Machine-learning estimates, not calculations

Calculations on a substitutional Ca impurity at the Ga site next to a substitutional Br impurity at the O site in monoclinic gallium sesquioxide with surrogate HSE (remark: shallow levels aren't counted) yield a transition level above valence band (+1/0) of 0.6 eV.

Calculations on C on Si's site next to Cd on Si's site in α-quartz SiO2 in P3221 with estimated HSE (remark: shallow levels aren't counted) yield a transition level above valence band (-1/-2) of 3.19 eV.

With ML-estimated HSE, we obtain for a Be interstitial defect next to a substitutional O impurity at the S site in 2H-moly disulfide in #194 (remark: shallow levels aren't counted) a transition level above valence band (+1/0) of 1.21 eV.

Calculations on a substitutional Ca impurity at the Hf site next to a substitutional As impurity at the O site in m-hafnium(IV) oxide with estimated HSE (remark: shallow levels aren't counted) yield a transition level above valence band (0/-1) of 2.74 eV.

With ML-predicted HSE, we obtain for a Li interstitial defect next to a substitutional Fe impurity at the Ga site in zinc blende gallium monoarsenide in #216 (remark: shallow levels aren't counted) a transition level above valence band (+1/0) of 0.13 eV.

Calculations on a substitutional Sn impurity at the Si site next to a substitutional Sn impurity at the Hf site in hafnon (hafnium(IV) silicate) with surrogate HSE (remark: shallow levels aren't counted) yield a transition level above valence band (0/-2) of 5.12 eV.

Calculations on a substitutional Zr impurity at the Al site next to a substitutional O impurity at the N site in 2H-aluminium nitride with ML-HSE (remark: shallow levels aren't counted) yield a transition level above valence band (+1/0) of 4.26 eV.

With ML-estimated HSE, we obtain for a N interstitial defect next to a substitutional Nb impurity at the In site in indium gallium zinc oxide in #10 (an ordered alloy) (remark: shallow levels aren't counted) a transition level above valence band (+3/+2) of 0.97 eV.

Calculations on K on Ga's site next to P on N's site in wurtzite GaN in P63mc with estimated HSE (remark: shallow levels aren't counted) yield a transition level above valence band (+2/0) of 0.79 eV.

With ML-estimated HSE, we obtain for interstitial O next to a substitutional C impurity at the O site in alpha-aluminum(III) oxide (remark: shallow levels aren't counted) a transition level above valence band (+2/+1) of 3.01 eV.

Calculations on a Na interstitial defect next to a substitutional Al impurity at the La site in hexagonal lanthanum sesquioxide in #164 with estimated HSE (remark: shallow levels aren't counted) yield a transition level above valence band (+1/0) of 4.78 eV.

With ML-HSE, we obtain for a substitutional Ti impurity at the In site next to a substitutional Cd impurity at the In site in zinc blende indium monophosphide (remark: shallow levels aren't counted) a transition level above valence band (0/-1) of 1.33 eV.

Calculations on a substitutional Li impurity at the C site next to a substitutional As impurity at the Si site in 4H-carborundum with estimated HSE (remark: shallow levels aren't counted) yield a transition level above valence band (+2/+1) of 0.46 eV.

Calculations on a vanadium interstitial defect next to a substitutional Se atom in diamond cubic elemental silicon in #227 with estimated HSE (remark: shallow levels aren't counted) yield a transition level above valence band (+1/0) of 0.97 eV.

With ML-estimated HSE, we obtain for a Mn interstitial defect next to a substitutional Y impurity at the Zr site in baddeleyite (zirconium(IV) oxide) (remark: shallow levels aren't counted) a transition level above valence band (0/-1) of 3.7 eV.

With ML-predicted HSE, we obtain for an As vacancy next to a substitutional K impurity at the Ga site in CuAu-I ordered GaInAs2 (an ordered alloy) (remark: shallow levels aren't counted) a transition level above valence band (+1/-1) of 0.26 eV.